Estimates from a network trained on simulations for materials that may not exist (not first-principles results).

Calculations on the (101) surface of Pa2Ru [I4/mcm] with ML-r²SCAN+rVV10 yield an electron work function of 3.5 eV.
Calculations on a dilute Y solute in fcc As with ML-r²SCAN yield an E_sol relative to the pure solute element of -2.0 eV.
Calculations on orthorhombic LuHfV₃Mo₃O₂₀ [Imm2] with ML-HSE yield a predicted band-gap energy of 3.8 eV.
With ML-r²SCAN, we obtain for V_Ga⁰ in cubic GaZr₄S₈ [F4̄3m] (Ga-rich conditions) a ΔE_f of 0.9 eV.
With ML-r²SCAN, we obtain for an Yb contact on AlGaN₂(101̄0) an areal energy density of the interface of -0.4 J/m².
With ML-r²SCAN+rVV10, we obtain for the (100) cubic KAg₃Se₂ surface [Fd3̄m] an ionisation energy of 4.6 eV.
Calculations on Sr5Zr5O14 [P-3m1] with ML-r²SCAN yield a predicted band-gap energy of 0.0 eV.
Calculations on tetragonal O₂BeTiTe₄ [P4̄2m] with ML-HSE yield a predicted band-gap energy of 0.0 eV.